1. P63/mmc CuAlO2(11-20)/F-43m AlP(110) heterointerface: ML-r2SCAN+rVV10 with HSE06 band edges valence band offset Ev(CuAlO2) − Ev(AlP) -0.57 eV